Estimates for ideal, clean interfaces

formula; method; remark; ideal work of separation [J m⁻²]
interface between CoAl(110) and Zr-terminated CaZrO3(010); ML-r²SCAN+rVV10; this method failed a lab check: a work of adhesion's change between two substrates; 1.44
Cmcm ZrSi(010) on P4/nmm NaMgAs(101); ML-r²SCAN+rVV10; this method failed a lab check: work of separation; 0.74
I-42d CuBS2(101) on C2/m In2Si2O7(110); ML-r²SCAN+rVV10; -; 1.05
P63/mmc Ta2AlC(0001) on P-3m1 CaZn2As2(0001); ML-r²SCAN+rVV10; this method failed a lab check: work of separation; 2.72
Pnma Cr3C(010) on P21/c HfO2(10-1); ML-r²SCAN+rVV10; this method failed a lab check: work of separation; 2.7
tetragonal Mo5Si3(100)/cubic BaSe(100); ML-r²SCAN+rVV10; this method failed a lab check: work of separation; 1.15
rock-salt NbN(100)/CsCl-type YAg(110); ML-r²SCAN+rVV10; -; 2.13
tetragonal NbRu(110)/hexagonal Li3As(10-11); ML-r²SCAN+rVV10; this method failed a lab check: work of separation; 1.97
tetragonal ZrH2(101)/orthorhombic YSi(010); ML-r²SCAN+rVV10; -; 1.55
orthorhombic Nb2B3(010)/body-centered cubic V(110); ML-r²SCAN+rVV10; -; 4.48
trigonal BaZnO2(01-12)/matlockite-type BaHCl(101); ML-r²SCAN+rVV10; -; 0.86
Fd-3m Lu2Ti2O7(110) on Fm-3m Rb2PbCl6(110); ML-r²SCAN+rVV10; -; 0.51
D03 Fe3Si(110)/cubic YPd3(111); ML-r²SCAN+rVV10; -; 3.12
face-centered cubic Pd(111)/orthorhombic Pd3B(001); ML-r²SCAN+rVV10; -; 3.32
P4/mmm MnPd(001) on Fm-3m Co2MnSi(110); ML-r²SCAN+rVV10; -; 3.8
rhombohedral As(0001)/cubic NbC(100); ML-r²SCAN+rVV10; -; 0.91
tetragonal BaTiO3(100)/rhombohedral NaLuS2(10-14); ML-r²SCAN+rVV10; -; 1.69
P63/mmc Dy(0001) on P63mc Ru7B3(11-20); ML-r²SCAN+rVV10; -; 4.6
interface between Al3Sc(111) and CeO2(111); ML-r²SCAN+rVV10; this method failed a lab check: a work of adhesion's change between two substrates; 1.89
cubic ZnS(100)/cubic Cs2TeCl6(111); ML-r²SCAN+rVV10; -; 0.26
orthorhombic perovskite YScO3(100)/monoclinic YTaO4(001); ML-r²SCAN+rVV10; -; 1.97
tetragonal CdAs2(100)/hexagonal Sc2O2S(0001); ML-r²SCAN+rVV10; -; 0.5
tetragonal WB(112)/cubic TaN(100); ML-r²SCAN+rVV10; -; 3.6
trigonal La2O2Se(0001)/t-ZrO2(100); ML-r²SCAN+rVV10; -; 2.07
tetragonal LaCuOS(001)/tetragonal LaOCl(001); ML-r²SCAN+rVV10; -; 0.71
P2/c YTaO4(001) on P63/mmc K3P(10-10); ML-r²SCAN+rVV10; -; 0.68
tetragonal ZnGa2Se4(100)/rhombohedral LaAlO3(01-12); ML-r²SCAN+rVV10; -; 0.35
orthorhombic AlGaN2(100) [wurtzite (11-20)]/tetragonal CuBSe2(101); ML-r²SCAN+rVV10; -; 1.35
monoclinic Nb6C5(11-1)/cubic ZnS(110); ML-r²SCAN+rVV10; this method failed a lab check: work of separation; 2.02
interface between Rh(111) and TiSi-terminated Ti5Si3(0001); ML-r²SCAN+rVV10; this method has passed no lab check, and failed one on pairs that react; 5.4
I4/mmm Pt2Si(101) on P63/mmc Tb(10-11); ML-r²SCAN+rVV10; -; 3.72
hexagonal TaSi2(10-10)/AlB2-type ThNi2(10-10); ML-r²SCAN+rVV10; -; 4.94